Estimates, from a fitted model

For each compound: ML-estimated formation enthalpy per atom [eV per atom]; ML-estimated total thermal conductivity [W m⁻¹ K⁻¹]; ML-estimated average volume per atom [Å³]; ML-estimated Debye temperature Θ_D [K]; ML-estimated Young's modulus [gigapascals]
La2ZrO5 (lanthanum zirconium oxide), -3.83 3.22 15.59 420 163
Ba3N2, -0.67 1.12 27.6 160 35.7
TaN2 (tantalum nitride) (#12), -0.83 22.3 10.70 490 392
Te2O3, -1.04 2.88 15.65 250 65
LuH1.96N0.0184P0.0016, -0.72 43.7 10.65 370 141
Li-Mg compound Li2Mg (#63), -0.04 70 21.7 340 17.3
Cr-Zn compound CrZn, -0.05 26.6 13.88 390 136
Pd2C (palladium carbide), 0.10 26.2 12.29 270 124